Surrogate-model predictions for real and hypothetical materials (not simulated directly):

formula & symmetry & system & functional & remark & result \\
\hline
CaGaInN$_4$Si & Pc & - & ML-r2SCANh & without LO-TO splitting & highest-frequency Γ mode without LO–TO splitting 864 cm⁻¹ \\
MnGa (001)/SrCaSi (001) stack & - & - & ML-r2SCAN+rVV10 with HSE06 band edges & this method failed a lab check & n-type Schottky barrier height 0.45 eV \\
Hf$_5$Te$_4$ & I4/m & (120)-oriented surface & ML-r2SCAN+rVV10 & - & vacuum work function 3.51 eV \\
ZnO/In0.1875Al0.8125N on AlN(0001) & - & - & ML-HSE06 with spin–orbit coupling & this method failed a lab check & valence-band edge of ZnO above that of In$_{0.1875}$Al$_{0.8125}$N 0.42 eV \\
CaCO3·6H2O & C2/c & - & ML-HSE06 & - & estimated band gap E$_g$ 6.75 eV \\
C$_2$PuScTi & P$\bar{3}$m1 & - & ML-r²SCAN & - & estimated band gap E$_g$ 0.00 eV \\
crystalline Ti$_3$TaN$_4$/a-Al$_2$O$_3$ interface & - & - & ML-r²SCAN & a learned potential made the glass; this method failed a lab check & effective work function 3.32 eV \\
F$_4$H$_{14}$N$_2$O$_2$Si$_2$Ti & P$\bar{1}$ & - & ML-r2SCAN+U+rVV10 & - & electron band mass 32 mₑ \\
CdIn2SiAs4 & I-42m & - & ML-r2SCAN+rVV10 & - & hole effective mass m$_h$* 0.40 mₑ \\
ZnGaAl & R-3m & - & ML-HSE06 & - & estimated band gap E$_g$ 0.00 eV \\
permanganate of potash & Pnma, #62 & - & ML-r²SCAN & without LO-TO splitting & highest-frequency Γ mode without LO–TO splitting 1031 cm⁻¹ \\
Cr3Si on 3C-SiC(110) & - & - & ML-r2SCAN with HSE06 band edges & this method failed a lab check & n-type Schottky barrier height 0.49 eV \\